# A fitted model's guesses for possibly hypothetical materials (not simulated directly)

Formula & Method & Remark & Formation energy E$_f$ [eV per atom] \\
\hline
amorphous 78SiO$_2$·14.6B$_2$O$_3$·7.3P$_2$O$_5$ & ML-r2SCAN+rVV10 & a learned potential made the glass & -2.78 \\
amorphous 58.6HfO$_2$·36.6MgO·4.7Al$_2$O$_3$ & ML-r2SCAN+rVV10 & a learned potential made the glass & -3.47 \\
amorphous Co82B11Mo7 & ML-r²SCAN & a learned potential made the glass & 0.12 \\
amorphous Al51Mo36Hf13 oxide & ML-r2SCAN+rVV10 & a learned potential made the glass & -2.89 \\
amorphous 68SnO$_2$·32MgO & ML-r2SCAN+rVV10 & a learned potential made the glass & -2.05 \\
Mo$_{41}$W$_{28}$Ge$_8$B$_{23}$ metallic glass & ML-r²SCAN & a learned potential made the glass & 0.11 \\
amorphous 53SnO$_2$·41SiO$_2$·6ZnO & ML-r2SCAN+rVV10 & a learned potential made the glass & -2.18 \\
amorphous 76.9Y$_2$O$_3$·8.3Al$_2$O$_3$·14.8ZrO$_2$ & ML-r2SCAN+rVV10 & a learned potential made the glass & -3.76 \\
amorphous 53.9TiO$_2$·12.4Al$_2$O$_3$·20.2ZrO$_2$·13.5GeO$_2$ & ML-r2SCAN+rVV10 & a learned potential made the glass & -3.15 \\
a-Si$_7$C$_{53}$H$_{40}$ (density 2.072 g/cm³) & ML-r2SCAN+rVV10 & a learned potential made the glass & 0.21 \\
a-Hf$_{0.65}$Sr$_{0.27}$Sc$_{0.08}$O$_{1.01}$N$_{0.454}$ & ML-r2SCAN+rVV10 & a learned potential made the glass & -2.98 \\
a-P$_7$Te$_{18}$Se$_{75}$ & ML-r2SCAN+rVV10 & a learned potential made the glass & 0.09 \\
Fe$_{63}$Ga$_{12}$B$_{25}$ metallic glass & ML-r²SCAN & a learned potential made the glass & -0.01 \\
amorphous Mo68B28P4 & ML-r²SCAN & a learned potential made the glass & -0.03 \\
a-Ge$_{25}$Si$_{13}$P$_5$Te$_{57}$ & ML-r2SCAN+rVV10 & a learned potential made the glass & 0.06 \\
a-Si$_{56}$H$_{44}$ (density 2.001 g/cm³) & ML-r2SCAN+rVV10 & a learned potential made the glass & 0.20 \\
amorphous Zn60Al25In15 oxide & ML-r2SCAN+rVV10 & a learned potential made the glass & -2.04 \\
a-Sb$_{44}$Te$_{20}$Se$_8$S$_{28}$ & ML-r2SCAN+rVV10 & a learned potential made the glass & -0.11 \\
a-Mo$_{31}$Si$_{51}$B$_6$N$_{12}$ (density 2.412 g/cm³) & ML-r2SCAN+rVV10 & a learned potential made the glass & -0.08 \\
amorphous 34.8Ta$_2$O$_5$·33La$_2$O$_3$·10.7Nb$_2$O$_5$·21.4TiO$_2$ & ML-r2SCAN+rVV10 & a learned potential made the glass & -3.37 \\
amorphous 40.8Nb$_2$O$_5$·59.2SiO$_2$ & ML-r2SCAN+rVV10 & a learned potential made the glass & -2.88 \\
amorphous 56TiO$_2$·36ZnO·8SrO & ML-r2SCAN+rVV10 & a learned potential made the glass & -2.85 \\
amorphous Si52B41P7 oxynitride with 46% N & ML-r2SCAN+rVV10 & a learned potential made the glass & -1.85 \\
a-Si$_{14}$B$_{73}$N$_{13}$ (density 1.791 g/cm³) & ML-r2SCAN+rVV10 & a learned potential made the glass & 0.13 \\
amorphous 83CaO·17Sc$_2$O$_3$ & ML-r2SCAN+rVV10 & a learned potential made the glass & -3.26 \\
Zr$_{91}$Ni$_9$ metallic glass & ML-r²SCAN & a learned potential made the glass & 0.05 \\
amorphous 26.6In$_2$O$_3$·40.5SnO$_2$·20.3PbO·12.7WO$_3$ & ML-r2SCAN+rVV10 & a learned potential made the glass & -1.82 \\
Fe$_{65}$Si$_{17}$B$_{18}$ metallic glass & ML-r²SCAN & a learned potential made the glass & -0.06 \\
a-Ga$_{15}$Sb$_{21}$Se$_{64}$ & ML-r2SCAN+rVV10 & a learned potential made the glass & -0.32 \\
a-Ge$_{34}$Si$_{20}$Se$_{46}$ & ML-r2SCAN+rVV10 & a learned potential made the glass & -0.14 \\
a-Si$_{0.77}$La$_{0.19}$B$_{0.04}$O$_{0.865}$N$_{0.68}$ & ML-r2SCAN+rVV10 & a learned potential made the glass & -2.22 \\
amorphous 55.4HfO$_2$·31.6ZrO$_2$·13B$_2$O$_3$ & ML-r2SCAN+rVV10 & a learned potential made the glass & -3.47 \\